Compound, Symmetry, Functional, F_vib(1000 K) [meV/atom]
orthorhombic ordered Cd0.75Zn0.25Se, "Ama2, orthorhombic", ML-r²SCAN+rVV10, -479
hexagonal SrAuSb, "P6_3/mmc, hexagonal", ML-r²SCAN+rVV10, -546
cubic Ta3Zn3O, "Fd-3m, cubic", ML-DFT-r2SCAN, -360
CaC4O4, I41/amd, ML-DFT-r2SCAN, -143
Sr5Er8Cu4O21, I4/m, ML-DFT-r2SCAN, -275
rhombohedral NiAsO5, "R3, rhombohedral", ML-r²SCAN+U, -199
rhombohedral K4MgCl6, "R-3c, rhombohedral", ML-r²SCAN+rVV10, -438
NiSnO3, P-1, ML-r²SCAN+U, -203